Surrogate-model predictions:

ML-r²SCAN gives 1:2 ordered perovskite barium calcium tantalate(01-12) surface (from the bulk band edges) an ionization energy of 5.57 eV. ML-HSE06 gives tetragonal K2Mg2Se2O (I-4m2) a formation energy from the elements of -1.60 eV/atom. ML-r²SCAN+rVV10 predicts that bilayer Ta2PdTe6 (remark: this method failed a lab check) has an energy per unit area required to separate the layers of 0.352 J m-2. ML-r²SCAN+rVV10 gives amorphous Hf42Nb30Al17Si11 oxide (remark: a learned potential made the glass) a formation energy per atom (E_form) of -3.26 eV/atom. ML-r²SCAN+rVV10 with HSE06 band edges gives cubic BaSnO3(110) covered by cubic PbSe(100) a valence band discontinuity ΔEv (positive if higher in PbSe) of 2.90 eV. ML-r²SCAN gives tetragonal calcium dichloride(1 0 3) surface a surface energy of 0.32 J m-2. ML-r²SCAN+rVV10 gives an orthorhombic KAs(001)/cubic SrO(100) junction (remark: this method failed a lab check) a work per unit area to separate the interface into two free surfaces of 0.30 J m-2. ML-r²SCAN+rVV10 gives Pb(111) bonded to B2O3(01−11) (remark: this method failed a lab check) a reversible work per unit area to separate the interface into two free surfaces of 0.22 J m-2.